According to ML-r2SCAN meta-GGA, Al2MoO6 (I-42m) (remark: without LO-TO splitting) has a top optical phonon of 996 cm⁻¹. At the ML-r2SCAN+rVV10 on a learned potential's paths level, Ba interstitial migration in ZnBaSbTe$_4$ (Pm, no. 6) (path: the easiest) shows a migration barrier of 0.52 eV. At the ML-r2SCAN+rVV10 with HSE06 band edges level, Pm-3m BaZrO3(100) on P-3m1 MgAl2C2(0001), fit 2 shows a valence offset (film less substrate) of -3.37 eV. At the ML-r2SCAN+rVV10 level, AuPt$_3$Ba$_4$ (Pmm2, no. 25) shows a shear modulus of 18.4 GPa. According to ML-r2SCAN meta-GGA, Co$_2$Ga$_6$Th$_{13}$Si$_6$C$_9$ (P2/m, no. 10) has a shear modulus of 69 GPa. According to ML-r2SCAN meta-GGA, a dilute Zr impurity in titanium (Ti) (P6$_3$/mmc, no. 194) has a heat of solution from its element of 0.32 eV. According to ML-r2SCAN+rVV10, rhombohedral NaRhO$_2$ (0001) on top of hexagonal Co (0001) (remark: this method failed a lab check) has a work of separation of 1.07 J/m². According to ML-r2SCAN meta-GGA, amorphous Sb72Y28 oxide (remark: a learned potential made the glass) has a predicted gap with tail states of 2.82 eV. At the ML-r2SCAN meta-GGA level, the (20$\bar{2}$5) SnSr$_3$O surface (R$\bar{3}$m, no. 166) shows a surface energy of 0.80 J/m². At the ML-PBEsol+U level, SrIrO4 (C2/c) (remark: without LO-TO splitting) shows a top optical phonon of 770 cm⁻¹. According to ML-HSE06 + spin-orbit coupling, Al0.5625Ga0.4375N/In0.125Ga0.875N on AlN(0001) (remark: this method failed a lab check) has a hole barrier from the first layer into the second of -0.74 eV. At the ML-r2SCAN meta-GGA level, the Pt(Tl) alloy at 900 K shows a free energy of segregation to grain boundaries of -0.41 eV. According to ML-r2SCAN meta-GGA, the (331) VPd$_3$Te$_4$ surface (P$\bar{4}$3m, no. 215) has a work function of 4.84 eV. According to ML-r2SCAN meta-GGA, Cu$_2$Au$_7$La$_3$ (R$\bar{3}$m, no. 166) has a shear modulus of 25.7 GPa. At the ML-r2SCAN meta-GGA level, Y2Th3Ti5P5 (P63/mmc) shows a predicted band gap of 0.00 eV. At the ML-r2SCAN+rVV10 with HSE06 band edges level, orthorhombic Y$_3$TaO$_7$ (010) with a tetragonal Pd$_4$S (100) overlayer (remark: this method failed a lab check) shows an electron barrier of 2.48 eV. According to ML-HSE06 hybrid DFT, a Si dopant on an Al site in Al$_{10}$CdO$_{16}$ (R3m, no. 160) (remark: further charges may be stable) has a transition level above valence band (+1/0) of 5.53 eV. According to ML-r2SCAN+rVV10 with HSE06 band edges, orthorhombic FeP$_2$ (010) with a tetragonal Mo$_5$Si$_3$ (110) overlayer (remark: this method failed a lab check) has an electron barrier of 0.29 eV. According to ML-r2SCAN with hybrid band edges, an a-Y$_{0.7}$Be$_{0.3}$O$_{1.59}$N$_{0.18}$ gate dielectric on GaN (remark: a learned potential made the glass; this method failed a lab check) has an electron barrier of 1.61 eV. According to ML-HSE06 hybrid DFT, Y$_{0.63}$Ge$_{0.37}$O$_{0.878}$N$_{0.538}$ glass (remark: a learned potential made the glass) has a predicted gap with tail states of 3.66 eV. According to ML-r2SCAN meta-GGA, Mg$_8$Re$_5$At$_5$Au$_2$ (Pmm2, no. 25) has a bulk modulus of 39.8 GPa. At the ML-r2SCAN+rVV10 level, Pnnm Pd2B(010) on P63/mmc Ru(0001) (remark: this method failed a lab check) shows a work of separation of 3.37 J/m². At the ML-r2SCAN meta-GGA level, Si$_{10}$As$_{19}$Se$_{34}$S$_{37}$ glass (remark: a learned potential made the glass) shows a static dielectric constant of 7.28. According to ML-r2SCAN+rVV10, tetragonal Sn (110) on top of hexagonal TlInS$_2$ (0001) (remark: this method failed a lab check) has a work of separation of 0.37 J/m². At the ML-r2SCAN meta-GGA level, NiCr$_2$I$_8$ (C2/m, no. 12) shows a predicted band gap of 0.40 eV. According to ML-r2SCAN meta-GGA, Ga$_3$CuMg$_3$Ge$_2$ (P$\bar{6}$2m, no. 189) has a predicted band gap of 0.00 eV. According to ML-HSE06 hybrid DFT, amorphous Ta73Al22Mg5 oxide (remark: a learned potential made the glass) has a predicted gap with tail states of 4.68 eV. According to ML-HSE06 hybrid DFT, the (10$\bar{1}$) KSr$_2$P$_2$ surface (P2$_1$/c, no. 14) (from the bulk band edges) has an ionization potential of 2.61 eV. According to ML-r2SCAN meta-GGA, the crystalline Zr$_3$MoC$_4$/a-ZrO$_2$ interface (remark: a learned potential made the glass) has a unrelaxed work of separation of 2.07 J/m². According to ML-r2SCAN meta-GGA, crystalline TaWC2 on amorphous ZrO2 with 2 O/nm² between them (remark: a learned potential made the glass) has a unrelaxed work of separation of 3.59 J/m². At the ML-r2SCAN+rVV10 level, amorphous Ti76Zr24 oxynitride with 20% N (remark: a learned potential made the glass) shows a Young's modulus of 147 GPa. According to ML-r2SCAN+rVV10, NiPtTe2 (P3m1) has an energy of formation of -0.22 eV per atom.